Estimated by a model fitted to DFT

P4/mbm YB4(100) on Pm-3m MgAu(111)
functional: ML-r2SCAN+rVV10
ideal work of separation: 2.27 J/m²

HfRu(111)/scandium diboride (10$\bar{1}$1) stack
functional: ML-r2SCAN+rVV10
ideal work of separation: 3.73 J/m²

LaPb$_{3}$(110)/Ta$_{3}$Al$_{2}$C(100) stack
functional: ML-r2SCAN+rVV10
ideal work of separation: 2.34 J/m²

P4/nmm BaHCl(001) on P63mc CdS(11-20)
functional: ML-r2SCAN+rVV10
ideal work of separation: 0.3 J/m²

TaVO$_{5}$(100)/SrMg$_{2}$As$_{2}$(10$\bar{1}$1) stack
functional: ML-r2SCAN+rVV10
ideal work of separation: 0.61 J/m²

SrGa$_{4}$(112)/molybdenum phosphide (0001) stack
functional: ML-r2SCAN+rVV10
ideal work of separation: 3.19 J/m²

V(110) on ZnO(11−20) (wurtzite structure)
functional: ML-r2SCAN+rVV10
remark: this method failed a lab check: a work of adhesion's change between two substrates
ideal work of separation: 3.2 J/m²

CaGa$_{4}$O$_{7}$(100)/tungsten disulfide (0001) stack
functional: ML-r2SCAN+rVV10
ideal work of separation: 0.46 J/m²